A fitted model's guesses for known or invented materials

When nitrogen replacing selenium (N_Se) in CuInZrSe3 (space group No. 63) is calculated with ML-DD-RSH-CAM (remark: further charges may be stable), the acceptor level (0/-) above Ev is 0.00 eV.

We ran ML-DFT (r2SCAN) on DyLu2BeVO8 (space group No. 164) and found that its rigidity modulus is 62 GPa.

We ran ML-DFT (r2SCAN) on Ca5Mg4Cu2Te2O17 (space group P21/c) and found that its effective mass of holes is 10.2 m0.

When Fe on 4H-SiC(0001) is calculated with ML-r2SCAN with HSE06 band edges (remark: this method failed a lab check), the electron barrier height is 1.37 eV.